ML-DFT-r2SCAN gives RbAgZnS2 [Cmme, #67] a hole eff. mass of 0.83 mₑ. ML-r2SCAN+U+rVV10 predicts that ZnPuI6 [P-31m, #162] has a hole eff. mass of 1.69 mₑ. ML-DFT-r2SCAN predicts that K3Li8Tl21O16 [P-1, #2] has a hole eff. mass of 2.42 mₑ. ML-r2SCAN+U predicts that MnInF3 [P213] has a hole eff. mass of 6.3 mₑ. ML-r2SCAN+U gives PbY4Ni3O14 [R-3m, #166] a hole eff. mass of 1.98 mₑ. ML-DFT-r2SCAN gives GaSi2As4IrSe11 [P-1, #2] a hole eff. mass of 1.72 mₑ. ML-r2SCAN+rVV10 predicts that CdZn2Cl5 [C2/m, #12] has a hole eff. mass of 2.38 mₑ. ML-r2SCAN+rVV10 predicts that C11H9ClNiN9 [P2_1/m, #11] has a hole eff. mass of 9.7 mₑ. ML-r2SCAN+rVV10 predicts that Fr2UO2Se2 [C2/m, #12] has a hole eff. mass of 3.3 mₑ. ML-r2SCAN+rVV10 predicts that Cs2AgScCl6 [Fm-3m, #225] has a hole eff. mass of 1.29 mₑ. ML-r2SCAN+rVV10 gives V2PbSe2O4F10 [P2_1/c, #14] a hole eff. mass of 12.1 mₑ. ML-r2SCAN+rVV10 predicts that MnGaAlTe4 [Pmn2_1, #31] has a hole eff. mass of 0.81 mₑ.